# Estimates from a network trained on simulations for real and hypothetical materials (not calculations)

- Na₃In₂I₅ (F4̄3m, cubic): ML-HSE06 estimated electronic band gap 3.0 eV
- Cs₄BaNa₃Ca₃I₁₅ (R3̄, rhombohedral), evaluated at temperature T = 300 K: ML-r²SCAN+rVV10 isotopically pure lattice thermal conductivity 0.30 W/(m K)
- CoSnO₄ (P2/c, monoclinic): ML-r2SCAN ΔEf -1.3 eV/atom
- GeRu–a-SiO₂ interface: ML-r2SCAN (remark: a learned potential made the glass) rigid work of separation 0.1 J/m^2
- tetragonal BiOBr(001)/orthorhombic ZnGeN₂(010): ML-r²SCAN+rVV10 with HSE06 band edges VBM of the film relative to the substrate -1.3 eV
- Mg₂ZnCrN₄ (I4̄2m, tetragonal), Li replacing Mg: an ML model of the study of a defect (r²SCAN+rVV10, against HSE06's band edges, with one trapped carrier's self-interaction removed) (remark: further charges may be stable) formation energy of the defect with the Fermi level at mid-gap, under growth conditions that favour it 1.4 eV
- ordered Zr₀.₈Hf₀.₂C (R3̄m, rhombohedral), neutral C vacancy, C-rich chemical potentials: ML-r2SCAN E_f 0.8 eV
- EuBi3O4I4 (Pmm2): ML-r²SCAN+rVV10 estimated electronic band gap 0.0 eV